Neural-network predictions for materials that may not exist (not simulated directly):

## monoclinic BRbSe3Tl2 (P2_1/m)
ML-r2SCAN+rVV10 results
hole mass: 0.68 m_e

## orthorhombic B4HK2N5 (Pnma)
ML-r²SCAN results
hole mass: 2.34 m_e

## ScGeSeF5 (C2/c)
ML-r2SCAN+rVV10 results
hole mass: 1.77 m_e

## orthorhombic F18H3Pt2Zr (P2_12_12_1)
ML-r2SCAN+rVV10 results
hole mass: 24.8 m_e

## rhombohedral B5Be2O8Sb (R-3)
ML-r²SCAN results
hole mass: 1.27 m_e

## orthorhombic GaO6Tm3 (Cmc2_1)
ML-r²SCAN results
hole mass: 2.12 m_e

## monoclinic Ba6Cl3N2Rh (C2/m)
ML-r2SCAN+rVV10 results
hole mass: 3.10 m_e

## AgTiNbO5 (Pnma)
ML-r²SCAN results
hole mass: 7.2 m_e

## orthorhombic AlGaO2Se (Cmc2_1)
ML-r2SCAN+rVV10 results
hole mass: 1.07 m_e

## orthorhombic In2Se4Sr (Cccm)
ML-r2SCAN+rVV10 results
hole mass: 0.83 m_e

## Mg4TeS3 (Pmn21)
ML-r²SCAN results
hole mass: 1.71 m_e

## orthorhombic AlK2LiP2 (Ibam)
ML-r2SCAN+rVV10 results
hole mass: 1.22 m_e

## rhombohedral AcLaNa2Te4 (R-3m)
ML-r2SCAN+rVV10 results
hole mass: 1.00 m_e

## Sm2CuNiO5 (Pna21)
ML-r²SCAN results
hole mass: 3.7 m_e

## C12H10FN3O (P21)
ML-r2SCAN+rVV10 results
hole mass: 8.8 m_e

## MgGeN2 (P21/c)
ML-r²SCAN results
hole mass: 1.54 m_e

## trigonal Cl6NaTlU (P-31c)
ML-r2SCAN+U results
hole mass: 11.6 m_e

## Sr2CeThAs4 (P2/m)
ML-r2SCAN+rVV10 results
hole mass: 0.81 m_e

## monoclinic Br11HPaTa (C2/c)
ML-r2SCAN+rVV10 results
hole mass: 4.5 m_e

## rhombohedral FH2Tb (R-3m)
ML-r2SCAN, averaged at 300 K, over all directions results
mean hole mass: 0.284 mₑ

## monoclinic Hf2O10Sb2Te (C2/c)
ML-r2SCAN+rVV10 results
hole mass: 2.19 m_e

## orthorhombic Hf2S3Se (Pmn2_1)
ML-r2SCAN+rVV10 results
hole mass: 0.64 m_e

## Rb4AgF5 (I4)
ML-r²SCAN results
hole mass: 13.4 m_e

## orthorhombic F10NaRb2SnW (Pnma)
ML-r2SCAN+U results
hole mass: 30.0 m_e